Learned estimates of DFT results (not calculations).

We ran ML-r²SCAN with HSE06 band edges on the Hᵢ defect in monoclinic NaAuF₄ (sodium tetrafluoroaurate(III)) (space group C2/c, monoclinic) (remark: further charges may be stable) and found that its acceptor ionization energy (0/−1) is 3.6 eV.

When OsB₂ on a Ge(111) substrate is calculated with ML-r²SCAN, the interface energy is 1.5 J/m².

We ran ML-r²SCAN on a pair of Ni_Co and Co_Ni antisite defects in tetragonal CoNi₂Cu₄ (space group I4/mmm, tetragonal) (charge: 0) and found that its ΔE for site exchange of a nearby atom pair is -0.2 eV.

We ran ML-r²SCAN+rVV10 on 1L TiS₃/graphite and found that its rigid work of separation is 0.3 J/m².

When monolayer GaS on Cu3Au(111) is calculated with ML-r²SCAN+rVV10 with HSE06 band edges (remark: this method failed a lab check), the ΦBn is 0.6 eV.

We ran ML-r²SCAN on the (100) face of cubic ZnTe₂ (space group Pa3̄, cubic) and found that its IP is 4.8 eV.

When the (100) face of cubic ZnV₄Se₈ (space group F4̄3m, cubic) (from the bulk band edges) is calculated with ML-r²SCAN, the IP is 5.4 eV.

We ran ML-r²SCAN+rVV10 on orthorhombic MnCaTe₂ (space group Cmce, orthorhombic) (temp. 300 K) and found that its isotopically pure κph is 1.8 W/m·K.

We ran ML-PBEsol+U on CdAlBO4 (space group I-4) and found that its ion-clamped dielectric constant is 3.3.

We ran ML-HSE06 with spin-orbit coupling on monoclinic Na₂CaPuO₄ (space group P2/m, monoclinic) and found that its predicted bandgap energy is 3.2 eV.

When Sc₃Ti on top of amorphous SiO₂ is calculated with ML-r²SCAN (remark: a learned potential made the glass; this method failed a lab check), the effective metal work function is 3.3 eV.

When Ta₂O₅–ZrO₂ glass (48.1 mol% Ta₂O₅, 51.9 mol% ZrO₂) is calculated with ML-r²SCAN (remark: a learned potential made the glass), the εs is 20.

When rhombohedral Cs₃Ta₃Ge₃Pd₂S₁₉ (space group R3, rhombohedral) is calculated with ML-r²SCAN+rVV10, the formation energy from the elements is -0.8 eV/atom.

We ran ML-r²SCAN+rVV10 on amorphous Ti89Al11 oxide (remark: a learned potential made the glass) and found that its formation energy is -3.3 eV/atom.

We ran ML-r²SCAN+rVV10 with HSE06 band edges on Rh(001) in contact with LiNbO₃(112̄0) (lithium niobate structure) and found that its ΦBn is 1.4 eV.

We ran ML-HSE06 + spin-orbit coupling on Si₁₋ₓGeₓ (x = 0.90625)/Si₁₋ₓGeₓ (x = 0.40625), strained to Si₀.₅Ge₀.₅ (001) (remark: this method failed a lab check) and found that its valence band offset (Si₀.₀₉₃₇₅Ge₀.₉₀₆₂₅ relative to Si₀.₅₉₃₇₅Ge₀.₄₀₆₂₅) is 0.5 eV.